Estimates, from a fitted model

Columns: ML-estimated band gap [eV]; ML-estimated volume per atom [Å³/atom]; ML-estimated highest zone-centre phonon frequency [cm⁻¹]; ML-estimated modulus of compression [GPa]
Lu2MnNiS6 = 0.79 19.0 353 68
Cr1.57CuS4Sn0.43 = 0.76 17.7 388 87
Cs2EuSe8 = 1.2 32 274 17.2
CsCr2P2O11 = 1.8 15.2 1250 24.9
Sm(GaS2)3 = 2.7 22 402 56
Ca4YSb0.15B2.85O10 = 5.8 12.6 1326 104
KSbBrF3 = 4.3 21 468 17.8
Cs2La2As2S9 = 2.7 29 439 21.5
AgPbSbSe3 = 0.76 26 184 40.5
Lu4Si(SeO)4 (C2/m) = 2.2 17.9 800 95
SP14.25F0.75 (P-1) = 1.7 21 683 22.0
Rh0.5Ru0.5S1.92 = 1.0 15.3 449 162
Ag2CdGeTe4 = 0.73 31 222 42.2
Zn0.18Mn0.82Ga2Se4 = 2.5 25 265 44.2
Ni6Sn6O24H12 = 3.2 9.2 2209 111
Sn3Sb6AsBr3O13 = 2.7 18.3 758 35.3
GaAs0.93Br0.07 = 1.4 23 276 70
Ba0.9Cs0.1Fe2Se3 = 0.35 26 293 29.8
ZnBi4Pb2O9 = 2.6 16.7 645 47.8
Rb3ZnBr5 = 5.4 36 193 12.3
InAs0.21N0.79 = 0.52 17.7 533 108
CdIn1.2Ga0.8S4 = 3.0 24 359 43.0
AlFe(BiS3)2 = 0.9 23 425 42.3
Sr2Bi2Te2Se4O21 = 3.2 14.9 891 53